# Estimates from a network trained on simulations for materials that may not exist

amorphous Ti76Si24 oxide was studied in ML-r2SCAN+rVV10 (remark: a learned potential made the glass), where its mass density equals 3.42 g/cc. Within ML-r2SCAN with HSE06 band edges, Co incorporated on the Bi sublattice (Co_{Bi}) in BiO4V (space group P2/c, #13) (optimal growth conditions for forming the defect) (remark: further charges may be stable) is found to have a defect formation energy at mid-gap of 1.71 eV. Within an ML model of the study of a defect (r2SCAN, against HSE06's band edges), an interstitial B atom (B_{i}) in AgPS (space group Pnma, #62) (remark: further charges may be stable) is found to have an energy of formation of the defect with the Fermi energy at the gap centre, in the growth limit that favours it of 2.82 eV. The (0001) face of HfMg2O4 (space group R-3m, #166) was studied in ML-r2SCAN+U, where its ionization potential (IP) equals 6.60 eV. Within ML-HSE06 with spin-orbit coupling where it matters, over all directions, BAsO3Se (space group P-1) is found to have a conduction-band effective mass of 0.96 m0. AgC2CsO6Zn (space group R-3, #148) was studied in ML-r2SCAN+rVV10, where its estimated E_g equals 2.93 eV. Within ML-r2SCAN+rVV10, α2-Ti3Al(10-10) deposited on tetragonal AgInSe2(101) (remark: this method failed a lab check) is found to have an ideal work of separation of 2.56 J/m2. Within ML-r2SCAN+rVV10, ML MoS2/Pt3Sn(111) is found to have a work per unit area to rigidly separate the interface of 0.94 J/m2. The (100) face of BiCa4Zn3 (space group I4/mmm, #139) was studied in ML-r2SCAN meta-GGA, where its work function Φ equals 3.14 eV. Within ML-r2SCAN with HSE06 band edges, Zr incorporated on the Y sublattice (ZrY) in O3Y2 (space group Ia-3, #206) (optimal growth conditions for forming the defect) (remark: further charges may be stable) is found to have a defect formation energy at mid-gap of -1.46 eV. Within ML-r2SCAN+rVV10 with HSE06 band edges, Pt3Sn(111) on a MgSiN2(100) substrate is found to have a barrier height Φ_Bn of 3.68 eV. The (112) face of AsHf4Mn2 (space group P-4m2, #115) was studied in ML-r2SCAN meta-GGA, where its work function Φ equals 3.64 eV.